Neural-network predictions.

When the niobium monoboride/zinc oxide (0001̄) metal-semiconductor junction is calculated with ML-r2SCAN meta-GGA, the interface energy is -0.5 J/m².

When the titanium digermanide/c-BN (001) metal-semiconductor junction is calculated with ML-r2SCAN meta-GGA, the interface energy is 2.9 J/m².

We ran ML-r2SCAN meta-GGA on the barium/InGaAs₂ (110) metal-semiconductor junction and found that its interface energy is -2.3 J/m².

When the tungsten digermanide/indium arsenide (100) metal-semiconductor junction is calculated with ML-r2SCAN meta-GGA, the interface energy is 1.3 J/m².

We ran ML-r2SCAN meta-GGA on the dirhodium phosphide/gallium phosphide (110) metal-semiconductor junction and found that its interface energy is 0.9 J/m².

We ran ML-r2SCAN meta-GGA on Sr on AlN(10-10) and found that its interface energy is 1.4 J/m².

We ran ML-r2SCAN meta-GGA on the NbGa₃/boron phosphide (110) metal-semiconductor junction and found that its interface energy is 1.8 J/m².

When the YGe/aluminum nitride (0001̄) metal-semiconductor junction is calculated with ML-r2SCAN meta-GGA, the interface energy is 1.8 J/m².

When the CaGe/SiGe (100) metal-semiconductor junction is calculated with ML-r2SCAN meta-GGA, the interface energy is 0.5 J/m².

We ran ML-r2SCAN meta-GGA on the VNi₂Ga/3C-SiC (100) metal-semiconductor junction and found that its interface energy is 1.4 J/m².

When Y on InP(001) is calculated with ML-r2SCAN meta-GGA, the interface energy is -3.7 J/m².

When the diruthenium phosphide/zinc oxide (0001) metal-semiconductor junction is calculated with ML-r2SCAN meta-GGA, the interface energy is 1.5 J/m².

When the molybdenum phosphide/silicon (100) metal-semiconductor junction is calculated with ML-r2SCAN meta-GGA, the interface energy is 1.5 J/m².

When the strontium monosilicide/gallium phosphide (110) metal-semiconductor junction is calculated with ML-r2SCAN meta-GGA, the interface energy is -0.3 J/m².

We ran ML-r2SCAN meta-GGA on the dinickel germanide/zinc oxide (101̄0) metal-semiconductor junction and found that its interface energy is 1.4 J/m².

We ran ML-r2SCAN meta-GGA on YSb on diamond(111) and found that its interface energy is 3.4 J/m².

We ran ML-r2SCAN meta-GGA on the trimolybdenum silicide/aluminum arsenide (110) metal-semiconductor junction and found that its interface energy is 1.7 J/m².

We ran ML-r2SCAN meta-GGA on the vanadium monoboride/Ga₂AsSb (001) metal-semiconductor junction and found that its interface energy is 2.1 J/m².

When the PdGa₅/germanium (110) metal-semiconductor junction is calculated with ML-r2SCAN meta-GGA, the interface energy is 0.5 J/m².

When the TiNiGa/AlGaN₂ (0001) metal-semiconductor junction is calculated with ML-r2SCAN meta-GGA, the interface energy is 0.7 J/m².

When the PdSn/InGaP₂ (001) metal-semiconductor junction is calculated with ML-r2SCAN meta-GGA, the interface energy is 0.8 J/m².

When LaZn4 on Ge(001) is calculated with ML-r2SCAN meta-GGA, the interface energy is 0.1 J/m².

We ran ML-r2SCAN meta-GGA on the V₃Pt/4H-SiC (0001̄) metal-semiconductor junction and found that its interface energy is 1.7 J/m².

When the dicalcium nitride/gallium nitride (0001) metal-semiconductor junction is calculated with ML-r2SCAN meta-GGA, the interface energy is 1.0 J/m².

When the pentatungsten trisilicide/c-BN (110) metal-semiconductor junction is calculated with ML-r2SCAN meta-GGA, the interface energy is 3.9 J/m².

When the iron tetraboride/zinc oxide (0001) metal-semiconductor junction is calculated with ML-r2SCAN meta-GGA, the interface energy is 0.8 J/m².

We ran ML-r2SCAN meta-GGA on the erbium antimonide/zinc telluride (001) metal-semiconductor junction and found that its interface energy is 0.0 J/m².

When the Au₃In/gallium phosphide (110) metal-semiconductor junction is calculated with ML-r2SCAN meta-GGA, the interface energy is 0.6 J/m².

We ran ML-r2SCAN meta-GGA on the calcium/gallium nitride (0001̄) metal-semiconductor junction and found that its interface energy is -0.2 J/m².

When the titanium/aluminum arsenide (110) metal-semiconductor junction is calculated with ML-r2SCAN meta-GGA, the interface energy is -0.3 J/m².

When the TaCr₂/gallium arsenide (110) metal-semiconductor junction is calculated with ML-r2SCAN meta-GGA, the interface energy is 1.1 J/m².

When the magnesium/6H-SiC (0001̄) metal-semiconductor junction is calculated with ML-r2SCAN meta-GGA, the interface energy is 1.1 J/m².